Task: estimate the ML-HSE06 result for hexagonal Cu$_{2}$Hf$_{3}$O$_{8}$ [P6$_{3}$mc].
Answer: high-frequency dielectric constant 4.27